Predictions of a model fitted to DFT for real and hypothetical materials (not first-principles results).

When glassy Si₀.₅₄Sc₀.₂B₀.₁₅La₀.₁₁O₁.₇₇ is calculated with ML-r2SCAN with HSE06's shift (remark: a learned potential made the glass; this method failed a lab check), the predicted Tauc gap is 6.4 eV. When glassy Ti₀.₆₂Ta₀.₃₈O₂.₁₉ is calculated with ML-r2SCAN with HSE06's shift (remark: a learned potential made the glass; this method failed a lab check), the predicted Tauc gap is 4.2 eV.